cubic Ag3TaS4 (silver tantalum sulfide) in P-43m / ML-r²SCAN+rVV10 and r²SCAN / size of hydrostatic d 0.00 pC/N
tetragonal Ga2MgGeN4 in I-42m / ML-r²SCAN / size of hydrostatic d 0.00 pC/N
trigonal PbLi2GeO4 in P312 / ML-r²SCAN / size of hydrostatic d 0.02 pC/N
tetragonal ZnK2SiTe4 in I-42m / ML-r²SCAN+rVV10 and r²SCAN / size of hydrostatic d 0.19 pC/N
tetragonal Nb2Co2GaSb (niobium cobalt gallium antimonide) in I-42d / ML-r²SCAN / size of hydrostatic d 0.01 pC/N
tetragonal CaAgCrF6 (calcium silver chromium fluoride) in P4_2nm / ML-r²SCAN / size of hydrostatic d 0.29 pC/N
tetragonal Ag2ScGaS4 (silver scandium gallium sulfide) in I-4 / ML-r²SCAN / size of hydrostatic d 0.00 pC/N
YNb3As3P3O24 in R3 / ML-r²SCAN / size of hydrostatic d 1.46 pC/N
monoclinic Al6Rb3As2P5 in Pm / ML-r²SCAN+rVV10 and r²SCAN / size of hydrostatic d 0.48 pC/N
Mg2RhNbO6 in R3 / ML-r²SCAN / size of hydrostatic d 1.72 pC/N
Zn2SiO4(TeO3) in P21 / ML-r²SCAN / size of hydrostatic d 4.73 pC/N
trigonal Al2TeO6 in P321 / ML-r²SCAN / size of hydrostatic d 0.00 pC/N